Machine-learning estimates, not calculations

Formula, Symmetry, System, Method, Migration barrier [eV]
diamond-cubic silicon, Fd-3m, "diffusion of interstitial vanadium, 1+ charge state", ML-estimated HSE06, 1.4